rhombohedral ZnMo3O7 in R3, zinc self-interstitial by ML-HSE06 (remark: further charges may be stable) => (+/0) CTL above the VBM 1.82 eV
monoclinic MgHf4O9 in C2/m, hydrogen at an interstitial site by ML-HSE06 (remark: further charges may be stable) => (+/0) CTL above the VBM 4.10 eV
orthorhombic K2CdH4 in Pnma, cadmium-site silicon by ML-r2SCAN with HSE06 band edges (remark: further charges may be stable) => (+/0) CTL above the VBM 2.81 eV
Cd2Si2AsP3 in C2, Cr on Cd's site by ML-HSE06 (remark: further charges may be stable) => (+/0) CTL above the VBM 0.20 eV
hexagonal BaNiO3 in P63/mmc, oxygen-site carbon by ML-r2SCAN with HSE06 band edges (remark: further charges may be stable) => (+/0) CTL above the VBM 2.02 eV
Ga2AlAsTe3 in Cm, As on Te's site by ML-r2SCAN+rVV10 with HSE06 band edges (remark: further charges may be stable) => (+/0) CTL above the VBM 0.01 eV
cubic Ba2AgSb in Fm-3m, antimony-site selenium by ML-HSE06 (remark: further charges may be stable) => (+/0) CTL above the VBM 0.41 eV
tetragonal InAlAs2 in P-4m2, indium-site sulfur by ML-r2SCAN+rVV10 with HSE06 band edges (remark: further charges may be stable) => (+/0) CTL above the VBM 0.56 eV
laurionite-type Ba(OH)Cl, chlorine-site vacancy by ML-DD-RSH-CAM (remark: further charges may be stable) => (+/0) CTL above the VBM 6.49 eV
Cu2ZnSnS4 in I-4, Zn on Cu's site by ML-HSE06 (remark: further charges may be stable) => (+/0) CTL above the VBM 1.29 eV
monoclinic Y2Ag3BiSe6 in C2/m, yttrium-site zirconium by ML-HSE06 (remark: further charges may be stable) => (+/0) CTL above the VBM 1.18 eV
LaTa3O9 in C2/m, Zr on La's site by ML-r2SCAN with HSE06 band edges (remark: further charges may be stable) => (+/0) CTL above the VBM 3.79 eV
hexagonal InSe in P63/mmc, selenium-site iodine by ML-r2SCAN+rVV10 with HSE06 band edges (remark: further charges may be stable) => (+/0) CTL above the VBM 1.18 eV
triclinic Ag9Sb3Te9Pb4S10 in P-1, tellurium-on-antimony antisite by ML-DD-RSH-CAM (remark: further charges may be stable) => (+/0) CTL above the VBM 0.58 eV
monoclinic Mn2PdF6 in Cm, manganese-site carbon by ML-r2SCAN with HSE06 band edges (remark: further charges may be stable) => (+/0) CTL above the VBM 1.18 eV
monoclinic Sr2LaNbO6 in Pc, strontium-on-lanthanum antisite by ML-DD-RSH-CAM (remark: further charges may be stable) => (+/0) CTL above the VBM 1.56 eV
Cd3BeS4 in P-43m, Al on Be's site by ML-r2SCAN with HSE06 band edges (remark: further charges may be stable) => (+/0) CTL above the VBM 2.74 eV
cubic Mg3P2, phosphorus-site nitrogen by ML-r2SCAN with HSE06 band edges (remark: further charges may be stable) => (+/0) CTL above the VBM 0.01 eV
orthorhombic SrZn15S16 in Pmn21, strontium-site vanadium by ML-r2SCAN with HSE06 band edges (remark: further charges may be stable) => (+/0) CTL above the VBM 1.38 eV
rhombohedral CdIn4As4S in R3m, arsenic-site bismuth by ML-HSE06 (remark: further charges may be stable) => (+/0) CTL above the VBM 0.07 eV
trigonal LaSc2N3 in P-3m1, nitrogen self-interstitial by ML-r2SCAN with HSE06 band edges (remark: further charges may be stable) => (+/0) CTL above the VBM 0.58 eV
tetragonal GaAlSb2 in I-42d, aluminum-site silicon by ML-DD-RSH-CAM (remark: further charges may be stable) => (+/0) CTL above the VBM 1.42 eV
ZrF4 in P21/c, interstitial H by ML-r2SCAN with HSE06 band edges (remark: further charges may be stable) => (+/0) CTL above the VBM 6.37 eV
In8Al23BP32 in P-42m, interstitial P by ML-r2SCAN with HSE06 band edges (remark: further charges may be stable) => (+/0) CTL above the VBM 1.10 eV
hexagonal MgSe in P63mc, selenium-site bromine by ML-HSE06 (remark: further charges may be stable) => (+/0) CTL above the VBM 3.64 eV
monoclinic NaTa2Nb3Si4N14 in P21, nitrogen self-interstitial by ML-DD-RSH-CAM (remark: further charges may be stable) => (+/0) CTL above the VBM 1.62 eV
ZnSnAsP in I212121, Fe on Zn's site by ML-r2SCAN+rVV10 with HSE06 band edges (remark: further charges may be stable) => (+/0) CTL above the VBM 0.21 eV
orthorhombic Cu2BeO3 in Imm2, oxygen-site vacancy by ML-HSE06 (remark: further charges may be stable) => (+/0) CTL above the VBM 0.99 eV
orthorhombic Dy2ZnS4 in Pnma, dysprosium-site zirconium by ML-r2SCAN with HSE06 band edges (remark: further charges may be stable; 4f levels left out) => (+/0) CTL above the VBM 2.43 eV
tetragonal NaFeS2 in I4/mcm, sulfur-on-iron antisite by ML-r2SCAN with HSE06 band edges (remark: further charges may be stable) => (+/0) CTL above the VBM 0.82 eV
monoclinic Li2Ti6O13 in C2/m, oxygen-site fluorine by ML-HSE06 (remark: further charges may be stable) => (+/0) CTL above the VBM 3.93 eV
orthorhombic BaNiO2 in Cmcm, oxygen-site carbon by ML-r2SCAN with HSE06 band edges (remark: further charges may be stable) => (+/0) CTL above the VBM 0.97 eV